- cubic ScPt3(111)/tetragonal Ba3In2O6(001): ML-r2SCAN+rVV10 with HSE06 band edges (remark: this method failed a lab check) n-SBH -0.29 eV
- P-6m2 TaN(10-10) on Amm2 BaTiO3(010): ML-r2SCAN+rVV10 with HSE06 band edges (remark: this method failed a lab check) n-SBH 0.19 eV
- tetragonal Mo5Si3(110)/tetragonal ThOSe(001), coincidence cell 2: ML-r2SCAN+rVV10 with HSE06 band edges (remark: this method failed a lab check) n-SBH -0.26 eV
- cubic YZn(100)/orthorhombic Ta3I7(001): ML-r2SCAN+rVV10 with HSE06 band edges (remark: this method failed a lab check) n-SBH 0.53 eV
- P-31c Ti3O(0001) on Fm-3m K2Pt(111): ML-r2SCAN+rVV10 with HSE06 band edges (remark: this method failed a lab check) n-SBH -0.06 eV
- CsCl-type SmRh(100)/ferroelectric orthorhombic HfO2(210), coincidence cell 2: ML-r2SCAN+rVV10 with HSE06 band edges (remark: this method failed a lab check; 4f levels left out) n-SBH 1.77 eV
- cubic ScSe(100)/monoclinic Ta2O5(110): ML-r2SCAN+rVV10 with HSE06 band edges (remark: this method failed a lab check) n-SBH 0.39 eV
- I4/m Ti4O5(100) on P3221 SiO2(01-11): ML-r2SCAN+rVV10 with HSE06 band edges (remark: this method failed a lab check) n-SBH 2.60 eV
- fcc Pt(100)/trigonal La2O3(0001): ML-r2SCAN+rVV10 with HSE06 band edges (remark: this method failed a lab check) n-SBH 3.08 eV
- α-Ga(111)/half-Heusler NdPdBi(110): ML-r2SCAN+rVV10 with HSE06 band edges (remark: this method failed a lab check; 4f levels left out) n-SBH 0.26 eV
- trigonal Sc2C(0001)/monoclinic Ta2O5(100): ML-r2SCAN+rVV10 with HSE06 band edges (remark: this method failed a lab check) n-SBH 0.38 eV
- tetragonal TaAs(001)/antifluorite K2Te(110), coincidence cell 2: ML-r2SCAN+rVV10 with HSE06 band edges (remark: this method failed a lab check) n-SBH 0.35 eV
- cubic CoAl(100)/cubic NbRuSb(110): ML-r2SCAN+rVV10 with HSE06 band edges (remark: this method failed a lab check) n-SBH 0.45 eV
- α-Pt2Si(101)/4H SiC(11-20): ML-r2SCAN+rVV10 with HSE06 band edges (remark: this method failed a lab check) n-SBH 1.87 eV
- Cmcm ScGe2(010) on Cc Cu2SiS3(010): ML-r2SCAN+rVV10 with HSE06 band edges (remark: this method failed a lab check) n-SBH 1.33 eV
- cubic Ti2C(100)/cubic GeTe(110): ML-r2SCAN+rVV10 with HSE06 band edges (remark: this method failed a lab check) n-SBH 0.25 eV
- orthorhombic W2C(101)/hexagonal MoTe2(0001): ML-r2SCAN+rVV10 with HSE06 band edges (remark: this method failed a lab check) n-SBH 0.40 eV
- R-3m PtCoO2(0001) on P21/c Ba3As14(010): ML-r2SCAN+rVV10 with HSE06 band edges (remark: this method failed a lab check) n-SBH 1.13 eV
- cubic FeCo(110)/cubic MgAl2O4(111), coincidence cell 2: ML-r2SCAN+rVV10 with HSE06 band edges (remark: this method failed a lab check) n-SBH 3.23 eV
- monoclinic MoO2(10-1)/tetragonal K2MgH4(001): ML-r2SCAN+rVV10 with HSE06 band edges (remark: this method failed a lab check) n-SBH 4.26 eV
- cubic CoSi2(111)/CsI(010) (Cmcm): ML-r2SCAN+rVV10 with HSE06 band edges (remark: this method failed a lab check) n-SBH 3.37 eV
- NiAs-type RhTe(10-10)/cubic Li2S(111): ML-r2SCAN+rVV10 with HSE06 band edges (remark: this method failed a lab check) n-SBH 3.45 eV
- orthorhombic perovskite SrRuO3(100)/TiO2(100) (P42/mnm): ML-r2SCAN+rVV10 with HSE06 band edges (remark: this method failed a lab check) n-SBH 1.05 eV
- fcc Au(100)/trigonal ZrSe2(0001): ML-r2SCAN+rVV10 with HSE06 band edges (remark: this method failed a lab check) n-SBH 0.17 eV